{"compound": "La3Cu3Al", "space_group": "Cmcm", "method": "ML-HSE", "estimated band gap Eg [eV]": 0.0}